Machine-learning estimates

ML-r2SCAN+rVV10 with HSE06 band edges run on Sc2S3(001) (Fddd) grown on GaAs(110) (F-43m) finished: VBO (Sc2S3 relative to GaAs) = -1.26 eV
ML-r2SCAN+rVV10 with HSE06 band edges run on C10H12B2O16 (space group P2_1/c), V_H center (remark: further charges may be stable) finished: donor level (+/0) above Ev = 1.31 eV
ML-r2SCAN meta-GGA run on Ti4NiRh(1 1 0) slab (space group P4/mmm) finished: ΔE_H* (r2SCAN) = -1.12 eV
ML-r2SCAN+rVV10 run on Fm-3m SrTe(100) on F-43m BN(110) (remark: this method failed a lab check) finished: work of separation W_sep = 0.36 J m-2
ML-r2SCAN meta-GGA run on Sc4WRu5(1 0 2) slab (space group P4/mmm) finished: γ_surf = 2.36 J m-2
ML-r2SCAN with HSE06 band edges run on interface between HfSn and Si(111), with Sb segregated at the interface (remark: this method failed a lab check) finished: n-SBH = 0.21 eV
an ML model of a dielectric-dependent hybrid+SOC run on junction between KNbO3 and BiGaO3, (001) orientation, at the in-plane lattice constant of SrTiO3 (remark: this method failed a lab check) finished: VBO (KNbO3 relative to BiGaO3) = -0.89 eV
ML-r2SCAN meta-GGA run on NaAl2TaN4 (space group Pmn2_1) finished: static dielectric constant = 9.3
an ML model of a dielectric-dependent hybrid+SOC run on junction between PbSnO3 and Na0.5K0.5NbO3, (001) orientation, at the in-plane lattice constant of GdLuO3 (remark: this method failed a lab check) finished: CBO (K0.5Na0.5NbO3 relative to PbSnO3) = -0.56 eV
ML-r2SCAN meta-GGA run on amorphous Ge81Al19 oxynitride with 40% N (remark: a learned potential made the glass) finished: estimated bandgap energy with band tails included = 2.69 eV
ML-r2SCAN meta-GGA run on CeCuS2(01-12) slab (space group R-3m) finished: VBM depth below vacuum = 4.15 eV
ML-r2SCAN with HSE06 band edges run on Ti3Sn7O20 (space group Cmmm), Al on Ti's site (remark: further charges may be stable) finished: acceptor level (0/-) above Ev = 0.79 eV
ML-r2SCAN meta-GGA run on Al3Ti on amorphous HfO2 (remark: a learned potential made the glass) finished: ideal work of separation with unrelaxed surfaces = 2.04 J m-2
ML-r2SCAN meta-GGA run on AlZn2Ge3PtO12 (space group Cmcm) finished: shear modulus = 91 GPa
ML-r2SCAN with hybrid band edges run on amorphous Y0.7Ge0.3O1.65/4H-SiC (remark: a learned potential made the glass; this method failed a lab check) finished: ΔEc (Y0.7Ge0.3O1.65 relative to 4H-SiC) = 0.24 eV
ML-r2SCAN meta-GGA run on Nb2Sn2C (space group R3) finished: orientation-averaged linear expansion coefficient α(300 K) = 8.1 ×10⁻⁶ K⁻¹